| compound | theory | remark | predicted E<sub>Tauc</sub> [eV] |
|---|---|---|---|
| Zr–Te–Se glass (18 at.% Zr, 7 at.% Te and 75 at.% Se) | ML-r2SCAN with HSE06's shift | a learned potential made the glass; this method failed a lab check | 1.32 |
| Si<sub>0.63</sub>Ge<sub>0.23</sub>P<sub>0.14</sub>O<sub>x</sub> glass | ML-r2SCAN with HSE06's shift | a learned potential made the glass; this method failed a lab check | 5.98 |
| Zn–Ge–Si–Se glass (53 at.% Zn, 8 at.% Ge, 6 at.% Si and 33 at.% Se) | ML-r2SCAN with HSE06's shift | a learned potential made the glass; this method failed a lab check | 1.44 |
| NbAlO<sub>x</sub> glass (Nb:Al = 93:7) | ML-r2SCAN with HSE06's shift | a learned potential made the glass; this method failed a lab check | 4.17 |
| Al<sub>0.68</sub>Zr<sub>0.22</sub>Hf<sub>0.1</sub>O<sub>x</sub> glass | ML-r2SCAN with HSE06's shift | a learned potential made the glass; this method failed a lab check | 5.56 |
| Si-Al-O-N glass (cation ratio Si:Al = 53:47, N/(N+O) = 0.5) | ML-r2SCAN with HSE06's shift | a learned potential made the glass; this method failed a lab check | 5.03 |
| Ga–Ge–Se glass (39 at.% Ga, 10 at.% Ge and 51 at.% Se) | ML-r2SCAN with HSE06's shift | a learned potential made the glass; this method failed a lab check | 1.40 |
| Al<sub>0.65</sub>Nb<sub>0.2</sub>Hf<sub>0.1</sub>Si<sub>0.05</sub>O<sub>x</sub> glass | ML-r2SCAN with HSE06's shift | a learned potential made the glass; this method failed a lab check | 4.48 |
| Ge<sub>0.51</sub>Zn<sub>0.32</sub>Ga<sub>0.1</sub>W<sub>0.07</sub>O<sub>x</sub> glass | ML-r2SCAN with HSE06's shift | a learned potential made the glass; this method failed a lab check | 3.91 |
| Zr<sub>0.54</sub>Si<sub>0.4</sub>Ba<sub>0.06</sub>O<sub>x</sub> glass | ML-r2SCAN with HSE06's shift | a learned potential made the glass; this method failed a lab check | 5.48 |
| Hf<sub>0.68</sub>Ga<sub>0.32</sub>O<sub>x</sub> glass | ML-r2SCAN with HSE06's shift | a learned potential made the glass; this method failed a lab check | 5.20 |
| amorphous Ta38Sb7Se55 | ML-r2SCAN with HSE06's shift | a learned potential made the glass; this method failed a lab check | 2.02 |